Machine-learning estimates for possibly hypothetical materials (not simulated directly)

## film of a-Al0.9La0.1O0.91N0.39 on single-layer WS2
ML-r²SCAN with hybrid band edges results
remark: a learned potential made the glass; this method failed a lab check
conduction-edge offset (Al0.9La0.1O0.91N0.39 relative to WS2): 2.00 eV

## amorphous Al0.7Er0.3O1.5 on GaN
ML-r²SCAN with hybrid band edges results
remark: a learned potential made the glass; this method failed a lab check; 4f levels left out
conduction-edge offset (Al0.7Er0.3O1.5 relative to GaN): 2.17 eV

## amorphous Y0.7La0.3O1.5 on 4H-SiC
ML-r²SCAN with hybrid band edges results
remark: a learned potential made the glass; this method failed a lab check
conduction-edge offset (Y0.7La0.3O1.5 relative to 4H-SiC): -0.06 eV

## film of a-Ho0.9Pr0.1O1.5 on GaN
ML-r²SCAN with hybrid band edges results
remark: a learned potential made the glass; this method failed a lab check; 4f levels left out
conduction-edge offset (Ho0.9Pr0.1O1.5 relative to GaN): 1.29 eV

## film of a-Be2Y2O5 on 4H-SiC
ML-r²SCAN with hybrid band edges results
remark: a learned potential made the glass; this method failed a lab check
conduction-edge offset (Be2Y2O5 relative to 4H-SiC): 0.83 eV

## film of a-Sn0.7Zn0.3O1.7 on 4H-SiC
ML-r²SCAN with hybrid band edges results
remark: a learned potential made the glass; this method failed a lab check
conduction-edge offset (Sn0.7Zn0.3O1.7 relative to 4H-SiC): -1.85 eV

## film of a-Be0.5Sm0.5O0.76N0.33 on Si
ML-r²SCAN with hybrid band edges results
remark: a learned potential made the glass; this method failed a lab check; 4f levels left out
conduction-edge offset (Be0.5Sm0.5O0.76N0.33 relative to Si): 1.41 eV

## film of a-CaZrO3 on 4H-SiC
ML-r²SCAN with hybrid band edges results
remark: a learned potential made the glass; this method failed a lab check
conduction-edge offset (CaZrO3 relative to 4H-SiC): 0.15 eV

## film of a-Si0.6Al0.4O1.54N0.17 on Si
ML-r²SCAN with hybrid band edges results
remark: a learned potential made the glass; this method failed a lab check
conduction-edge offset (Si0.6Al0.4O1.54N0.17 relative to Si): 2.24 eV

## film of a-Ca0.7Si0.3O1.3 on GaN
ML-r²SCAN with hybrid band edges results
remark: a learned potential made the glass; this method failed a lab check
conduction-edge offset (Ca0.7Si0.3O1.3 relative to GaN): 2.09 eV

## film of a-Ge0.8Hf0.2O1.71N0.19 on single-layer WS2
ML-r²SCAN with hybrid band edges results
remark: a learned potential made the glass; this method failed a lab check
conduction-edge offset (Ge0.8Hf0.2O1.71N0.19 relative to WS2): 0.50 eV

## film of a-La0.8Hf0.2O1.6 on InP
ML-r²SCAN with hybrid band edges results
remark: a learned potential made the glass; this method failed a lab check
conduction-edge offset (La0.8Hf0.2O1.6 relative to InP): 2.60 eV

## film of a-Si0.7Al0.3O1.59N0.18 on GaN
ML-r²SCAN with hybrid band edges results
remark: a learned potential made the glass; this method failed a lab check
conduction-edge offset (Si0.7Al0.3O1.59N0.18 relative to GaN): 3.69 eV

## amorphous Sc0.8Nb0.2Se1.7 on GaN
ML-r²SCAN with hybrid band edges results
remark: a learned potential made the glass; this method failed a lab check
conduction-edge offset (Sc0.8Nb0.2Se1.7 relative to GaN): 0.82 eV

## film of a-Zr0.6Sn0.4O2 on single-layer WSe2
ML-r²SCAN with hybrid band edges results
remark: a learned potential made the glass; this method failed a lab check
conduction-edge offset (Zr0.6Sn0.4O2 relative to WSe2): -0.16 eV

## amorphous Lu0.8Hf0.2O1.6 on 4H-SiC
ML-r²SCAN with hybrid band edges results
remark: a learned potential made the glass; this method failed a lab check
conduction-edge offset (Lu0.8Hf0.2O1.6 relative to 4H-SiC): 0.19 eV

## film of a-Ta2Hf2O9 on single-layer WSe2
ML-r²SCAN with hybrid band edges results
remark: a learned potential made the glass; this method failed a lab check
conduction-edge offset (Ta2Hf2O9 relative to WSe2): 0.75 eV

## film of a-Al2Si2O7 on single-layer MoSe2
ML-r²SCAN with hybrid band edges results
remark: a learned potential made the glass; this method failed a lab check
conduction-edge offset (Al2Si2O7 relative to MoSe2): 2.10 eV

## amorphous Ge0.6Si0.4O2 on monolayer WSe2
ML-r²SCAN with hybrid band edges results
remark: a learned potential made the glass; this method failed a lab check
conduction-edge offset (Ge0.6Si0.4O2 relative to WSe2): 0.73 eV

## film of a-Si0.6Ge0.4Se2 on GaN
ML-r²SCAN with hybrid band edges results
remark: a learned potential made the glass; this method failed a lab check
conduction-edge offset (Si0.6Ge0.4Se2 relative to GaN): 1.26 eV

## film of a-ScYO3 on InAs
ML-r²SCAN with hybrid band edges results
remark: a learned potential made the glass; this method failed a lab check
conduction-edge offset (ScYO3 relative to InAs): 3.33 eV

## film of a-Al0.5Ga0.5O0.91N0.39 on single-layer WSe2
ML-r²SCAN with hybrid band edges results
remark: a learned potential made the glass; this method failed a lab check
conduction-edge offset (Al0.5Ga0.5O0.91N0.39 relative to WSe2): 0.22 eV

## film of a-CdHfO3 on Si
ML-r²SCAN with hybrid band edges results
remark: a learned potential made the glass; this method failed a lab check
conduction-edge offset (CdHfO3 relative to Si): -0.02 eV

## film of a-Mg0.8Zr0.2O1.2 on 4H-SiC
ML-r²SCAN with hybrid band edges results
remark: a learned potential made the glass; this method failed a lab check
conduction-edge offset (Mg0.8Zr0.2O1.2 relative to 4H-SiC): 0.21 eV